Crystal; Symmetry; Case; Theory; Work function [eV]
ordered CuSn0.5Si0.5As2(100) surface; I-4, tetragonal; -; ML-r²SCAN; 4.86
Pd5Cr2Hg2Sb; Cmmm; (100) surface; ML-r²SCAN; 4.52
Li2CdBi2; P4/nmm; (113) surface; ML-r2SCAN+rVV10; 3.97
lanthanum gallium oxide LaGaO2; P2_1, monoclinic; (10-2) facet; ML-LDA; 3.32
ZrTaSn2Sb4Rh4(100) surface; P-42m, tetragonal; -; ML-r2SCAN+rVV10; 4.46
yttrium gallium antimonide Y8Ga15Sb; P3m1, trigonal; (0001) facet; ML-r²SCAN; 3.85
Sc3ZrH8; Pm-3m; (111) surface; ML-r²SCAN; 3.26
RuSb2; Pa-3; (111) surface; ML-r²SCAN; 4.60